Surrogate-model predictions

When the Lu_Hf substitutional defect immediately neighbouring an empty Hf lattice site in monoclinic HfO2 in P21/c is calculated with ML-HSE06 (remark: shallow levels aren't counted), the thermodynamic charge transition level (-3/-5) from the valence band is 2.39 eV.